Task: estimate the ML model of a dielectric-dependent hybrid + SOC result for the LaInO3/KNbO3 interface, (001) orientation, at the in-plane lattice constant of LaScO3 (remark: this method failed a lab check).
Answer: valence band step from KNbO3 to LaInO3 -0.07 eV

Task: estimate the ML-r2SCAN result for yttrium platinum boride (Y2Pt5B) (Cm, #8).
Answer: rigidity modulus 46.1 GPa

Q: What does an ML model of the study of a defect (r2SCAN+rVV10, against HSE06's band edges) give for H in an interstitial position (H_{i}) in zinc telluride (ZnTe) (P6422, #181) (remark: further charges may be stable)?
A: The defect formation energy for a midgap Fermi level, minimized over the allowed atomic chemical potentials is 1.86 eV.

Q: What does ML-r2SCAN give for lutetium cobalt germanide (LuCoGe) (Pnma, #62)?
A: The plasma frequency ωp is 1.80 eV.

Q: What does ML-r2SCAN+rVV10 give for calcium magnesium arsenide (CaMg2As2) (P-3m1, #164)?
A: The isotopically pure average lattice thermal conductivity at 300 K (r2SCAN, BTE) is 7.7 W/m·K.

Q: What does ML-r2SCAN+rVV10 give for amorphous Si69Ca27B4 oxynitride with 5% N (remark: a learned potential made the glass)?
A: The modulus of elasticity is 70 GPa.

Task: estimate the ML-r2SCAN+rVV10 result for a Cs2HgO2(001)/BaZnF4(010) junction (remark: this method failed a lab check).
Answer: interface separation energy 0.32 J/m^2

Q: What does ML-r2SCAN give for copper zinc fluoride (CuZnF4) (I4/mcm, #140)?
A: The average electron effective mass is 18.1 m_e.

Task: estimate the ML-r2SCAN result for TlAl3(Te2O5)3(TeO3)2 (P1, #1).
Answer: estimated band gap Eg 2.97 eV

Task: estimate the ML-r2SCAN with HSE06 band edges result for α-Ga2O3(11-20) covered by LaZn4 (remark: this method failed a lab check).
Answer: n-type Schottky barrier 0.37 eV

Q: What does ML-r2SCAN+rVV10 with HSE06 band edges give for InSe(0001) [P63/mmc] on a GeSe(001) substrate?
A: The valence band step from GeSe to InSe is -0.82 eV.

Q: What does ML-HSE06 give for C13H8ClCuS5O (P21/m)?
A: The estimated band gap Eg is 1.57 eV.